Task: estimate the ML-r²SCAN with HSE06's shift result for non-crystalline Al₂O₃–Ta₂O₅ (79 mol% Al₂O₃, 21 mol% Ta₂O₅) (remark: a learned potential made the glass; this method failed a lab check).
Answer: refractive index (633 nm) 1.801

Q: What does ML-r²SCAN with HSE06's shift give for non-crystalline Y₀.₆₉Hf₀.₃₁O₁.₂N₀.₃ (remark: a learned potential made the glass; this method failed a lab check)?
A: The refractive index (633 nm) is 2.151.

Task: estimate the ML-r²SCAN with HSE06's shift result for non-crystalline Al₂O₃–B₂O₃–Li₂O–SiO₂ (86.3 mol% Al₂O₃, 6.9 mol% B₂O₃, 2.9 mol% Li₂O, 3.9 mol% SiO₂) (remark: a learned potential made the glass; this method failed a lab check).
Answer: refractive index (633 nm) 1.654

Task: estimate the ML-r²SCAN with HSE06's shift result for non-crystalline Al₂O₃–Ta₂O₅–PbO (62.6 mol% Al₂O₃, 24.3 mol% Ta₂O₅, 13.1 mol% PbO) (remark: a learned potential made the glass; this method failed a lab check).
Answer: refractive index (633 nm) 1.868

Task: estimate the ML-r²SCAN with HSE06's shift result for amorphous Ga46Ge36In18 oxide (remark: a learned potential made the glass; this method failed a lab check).
Answer: refractive index (633 nm) 1.877

Task: estimate the ML-r²SCAN with HSE06's shift result for non-crystalline MgO–ZrO₂–In₂O₃–SnO₂ (37.8 mol% MgO, 31.1 mol% ZrO₂, 11.1 mol% In₂O₃, 20 mol% SnO₂) (remark: a learned potential made the glass; this method failed a lab check).
Answer: refractive index (633 nm) 1.996

Task: estimate the ML-r²SCAN with HSE06's shift result for non-crystalline TiO₂–HfO₂–SnO₂ (71 mol% TiO₂, 24 mol% HfO₂, 5 mol% SnO₂) (remark: a learned potential made the glass; this method failed a lab check).
Answer: refractive index (633 nm) 2.320

Q: What does ML-r²SCAN with HSE06's shift give for non-crystalline TiO₂–Al₂O₃–HfO₂ (43.6 mol% TiO₂, 21.2 mol% Al₂O₃, 35.2 mol% HfO₂) (remark: a learned potential made the glass; this method failed a lab check)?
A: The refractive index (633 nm) is 2.077.